Surrogate-model predictions

Task: estimate the ML-estimated r2SCAN+rVV10 result for P6/mmm YSi2(11-20) on P4/nmm BaZrN2(001) (remark: this method failed a lab check: work of separation).
Answer: interface separation energy 0.72 J m-2

Q: What does ML-estimated r2SCAN+rVV10 give for a film of NbAs(101) on 4H SiC(10-10) (remark: this method failed a lab check: work of separation)?
A: The interface separation energy is 2.74 J m-2.

Task: estimate the ML-estimated r2SCAN+rVV10 result for a film of ScGe₂(001) on TlAgTe(100) (remark: this method failed a lab check: work of separation).
Answer: interface separation energy 0.82 J m-2

Task: estimate the ML-estimated r2SCAN+rVV10 result for Pm-3m TbZn(111) on P63/mcm Ta5N6(0001).
Answer: interface separation energy 3.73 J m-2

Q: What does ML-estimated r2SCAN+rVV10 give for a film of TiIr₃(110) on Be(0001)?
A: The interface separation energy is 5.01 J m-2.

Task: estimate the ML-estimated r2SCAN+rVV10 result for a film of hexagonal Co(10-10) on Cr(111).
Answer: interface separation energy 4.33 J m-2

Task: estimate the ML-estimated r2SCAN+rVV10 result for a film of Y₂SiO₅(11-1) on In₆S₇(001).
Answer: interface separation energy 0.65 J m-2

Q: What does ML-estimated r2SCAN+rVV10 give for a film of Hf₂N₂S(01-11) on BaWO₄(101)?
A: The interface separation energy is 0.77 J m-2.

Task: estimate the ML-estimated r2SCAN+rVV10 result for a film of TaIr₃(111) on Pd₃B(010).
Answer: interface separation energy 3.97 J m-2

Q: What does ML-estimated r2SCAN+rVV10 give for a film of SrS₂(112) on AgBr(100)?
A: The interface separation energy is 0.72 J m-2.

Q: What does ML-estimated r2SCAN+rVV10 give for Fm-3m TiC(100) on I4/mmm TiGa3(001)?
A: The interface separation energy is 2.36 J m-2.

Q: What does ML-estimated r2SCAN+rVV10 give for a film of V₃Sn(110) on Mg(0001)?
A: The interface separation energy is 2.6 J m-2.